Surrogate-model predictions

We ran surrogate HSE06 on an extra N atom between lattice sites and substitutional Ba on the In site side by side in bixbyite In2O3 and found that its binding energy (positive if they attract) (between neutral defects) is 2 eV.

We ran surrogate HSE06 on the Sn_Hf-V_O pair in polar orthorhombic HfO2 and found that its neutral binding energy is 1.54 eV.